ML-r2SCAN gives Y2Cu4SiAl3 (P-4m2) a DOS at E$_{F}$ of 0.416 per eV per atom.

ML-r2SCAN gives Ir$_{4}$PdPt$_{5}$ (P4/mmm) a SOC-corrected formation energy of 0.02 eV atom⁻¹.

ML-r2SCAN gives AuMg$_{5}$Pd$_{2}$ (Pbam) a volume-normalized absorption cross section of a small nanosphere in water (700–1350 nm) of 2.23 μm²/μm³.

ML-r2SCAN gives Fe$_{2}$K$_{8}$O$_{7}$ (P2$_{1}$/c) a magnon bandwidth W of 32 meV.